Estimates for ideal, clean interfaces

Task: estimate the surrogate r2SCAN+rVV10 result for Pd (100) on top of MgAu (100).
Answer: interfacial work of separation 3.61 J/m²

Task: estimate the surrogate r2SCAN+rVV10 result for Pm-3m MgPd(111) on Pm-3m SrHg(110).
Answer: interfacial work of separation 2.11 J/m²

Task: estimate the surrogate r2SCAN+rVV10 result for ScGe<sub>2</sub> (021) on top of SrTiO<sub>3</sub> (110) (remark: this method failed a lab check: work of separation).
Answer: interfacial work of separation 1.34 J/m²

Q: What does surrogate r2SCAN+rVV10 give for polar orthorhombic ZrO<sub>2</sub> (100) on top of CaZnF<sub>4</sub> (001)?
A: The interfacial work of separation is 2.08 J/m².

Q: What does surrogate r2SCAN+rVV10 give for GdAlO<sub>3</sub> (110) on top of MgTiO<sub>3</sub> (0001)?
A: The interfacial work of separation is 2.31 J/m².

Task: estimate the surrogate r2SCAN+rVV10 result for the CuAu (101)–NiSi<sub>2</sub> (111) interface (remark: this method has passed no lab check, and failed one on pairs that react).
Answer: interfacial work of separation 2.58 J/m²

Task: estimate the surrogate r2SCAN+rVV10 result for Fm-3m NdSe(100) on P-31c Ti6O(0001).
Answer: interfacial work of separation 2.22 J/m²

Task: estimate the surrogate r2SCAN+rVV10 result for tetragonal BaTiO<sub>3</sub> (110) on top of AlInP<sub>2</sub> (112) [zincblende (110)].
Answer: interfacial work of separation 1.51 J/m²